Machine-learning estimates, not calculations

Compound; Functional; Work of separation [J/m²]
R-3m Bi(0001) on Pmmn Ag3Sn(001); ML-estimated r2SCAN+rVV10; 0.66